Crystal, Space group, Functional, Interband ε2 (0.5 eV)
Y3Ir2, P4/mbm, ML-DFT (r2SCAN), 53
Ag6AuGa, Amm2, ML-DFT (r2SCAN), 109
Sc2WMn, P4/mmm, ML-DFT (r2SCAN), 58
Y2CuNi2Ag6Ir2, P-3m1, ML-DFT (r2SCAN), 79
VWRu2, P4/mmm, ML-DFT (r2SCAN), 57
Nb29Ni16Sb2Pd7, R-3m, ML-DFT (r2SCAN), 133
strontium disilicide, Fd-3m, ML-DFT (r2SCAN), 55
Sr2Pd3PtGe4, P-4m2, ML-DFT (r2SCAN), 67
Ba2RhPt3In4, P-4m2, ML-DFT (r2SCAN), 68
Ni9Ag2Ge, P4/mmm, ML-DFT (r2SCAN), 107
TlGaRh5O10, Cmcm, ML-r2SCAN+U, 12.2
CaRh6GeAs3, P-6m2, ML-DFT (r2SCAN), 41.9